The following values are all machine-learning estimates of the named functional's results, rather than calculations or measurements. Some random noise has been added.

Density functional theory with estimated r2SCAN+rVV10 puts the interfacial work of separation (both surfaces relaxed, impurity retained by the one that binds it more strongly) for CuPd(110) bonded to Sr-terminated cubic perovskite-type SrVO3(001) with hydrogen at an areal density of 11.0 nm^-2 in between (remark: this method has passed no lab check, and failed one on pairs that react) at 1.27 J m⁻².
Turning to Tl(0001) on ζ-Fe2N-type W2C(111) with hydrogen impurities at 1.2e15 cm⁻² trapped beneath the film (remark: this method has passed no lab check, and failed one on pairs that react), the estimated r2SCAN+rVV10 relaxed work of separation amounts to 0.9 J m⁻².
The estimated r²SCAN prediction for the relaxed work of separation (cost per unit area of detaching the film, with the impurity on the more favourable face) of Cu(001) deposited over sulfur at an areal density of 7.9 nm^-2 on calcite-type MgCO3(10-14) (remark: not checked against measurements) is about 0.2 J m⁻².
We report the estimated r2SCAN+rVV10 work of separation (relaxed separated slabs minus the joined interface, per unit area, with the impurity on its preferred side) for the Co(0001)/rhombohedral oxyfluoride-type YOF(0001) interface after the addition of 5.4e14 atoms/cm² of aluminum (remark: this method failed a lab check: a work of adhesion's change between two substrates) as 0.72 J m⁻².
The table lists the estimated r²SCAN relaxed adhesion energy (work per area to split the interface, minimized over which surface keeps the impurity) for the Cu(111)/rhombohedral trifluoride-type AlF3(01-12) stack with 1.2e15 atoms/cm² of fluorine between the layers (remark: not checked against measurements) as 0.7 J m⁻².
The entry for an interface holding 7.5e14 atoms/cm² of chlorine between In(101) and Ta-terminated TaN(0001) (tungsten carbide type) (remark: not checked against measurements) records the estimated r²SCAN relaxed separation energy per unit area as about 0.1 J m⁻².
In this work, the impurity-modified work of separation for the Os(0001)/delafossite-type PdCoO2(01-12) stack with 2.9e14 chlorine atoms per square centimetre between the layers (remark: this method has passed no lab check, and failed one on pairs that react) at the estimated r2SCAN+rVV10 level is about 0.7 J m⁻².
Evaluating the work of separation (relaxed, with the impurity staying on whichever surface gives the lower energy) for delafossite-type PtCoO2(01-12) coated with Ag(111), with 4.6e14 atoms/cm² of oxygen at the boundary (remark: this method has passed no lab check, and failed one on pairs that react) with estimated r2SCAN+rVV10 gives about 2.0 J m⁻².
The work of separation after relaxation obtained with estimated r2SCAN+rVV10 for Fe(110) on Co-terminated FeSi-type CoSi(111) with 1.1e15 nitrogen atoms per square centimetre trapped beneath the film (remark: this method has passed no lab check, and failed one on pairs that react) is 2.1 J m⁻².
Applied to an interface holding chromium at a dose of 1.2e15 cm^-2 between Pt(001) and rock salt-type KCl(110) (remark: this method failed a lab check: a work of adhesion's change between two substrates), estimated r2SCAN+rVV10 gives the relaxed work of separation (impurity left on the energetically preferred surface) as 0.9 J m⁻².
Note that the estimated r²SCAN relaxed work of separation (impurity left on the energetically preferred surface) for an overlayer of Rh(001) on HfO2(100) (polar orthorhombic hafnia type) with boron at a dose of 1.2e15 cm^-2 at the buried interface (remark: not checked against measurements) is 1.5 J m⁻².
The estimated r2SCAN+rVV10 result for the work of adhesion (energy per area to part the interface into relaxed surfaces, leaving the impurity where the energy is lower) of Pt(001) deposited over 10.8 atoms/nm² of sulfur on ZrO2(001) (tetragonal zirconia type) (remark: this method failed a lab check: a work of adhesion's change between two substrates) is about 0.6 J m⁻².
With exchange and correlation described by estimated r²SCAN, the relaxed separation work for a layer of Bi(0001) on a substrate of rhombohedral oxyfluoride-type YOF(0001) with fluorine at a coverage of 1.86 ML sandwiched between them (remark: not checked against measurements) is 0.3 J m⁻².
When an overlayer of Al(111) on TiSi2(010) (C49 type) with 9.6 atoms of sulfur per square nanometre at the buried interface (remark: this method has passed no lab check, and failed one on pairs that react) is treated with estimated r2SCAN+rVV10, the relaxed separation energy per unit area is 1.1 J m⁻².
For the relaxed separation energy per unit area for Pd(111)/Pt-terminated delafossite-type PtCoO2(0001) with a sheet density of 6.3e14 oxygen atoms per cm² between film and substrate (remark: this method has passed no lab check, and failed one on pairs that react), the estimated r2SCAN+rVV10 value is 3.1 J m⁻².
What does estimated r2SCAN+rVV10 give for the work of separation (relaxed, with the impurity staying on whichever surface gives the lower energy) of Rh(001) bonded to fluorite-type CaF2(111) with a sheet density of 2.0e14 oxygen atoms per cm² in between (remark: this method failed a lab check: a work of adhesion's change between two substrates)? 0.55 J m⁻².
For Bi(0001) on Fe2P-type Pd2Si(0001) with an amount of fluorine equivalent to 0.89 ML where the two meet (remark: not checked against measurements), estimated r²SCAN gives the relaxed work of separation (cost per unit area of detaching the film, with the impurity on the more favourable face) as about 0.2 J m⁻².
Our estimated r2SCAN+rVV10 estimate of the relaxed work of separation (cost per unit area of detaching the film, with the impurity on the more favourable face) for a film of Tl(0001) on rock salt-type ZrC(001) with 13.2 atoms/nm² of chlorine at the interface (remark: this method has passed no lab check, and failed one on pairs that react) is 0.7 J m⁻².
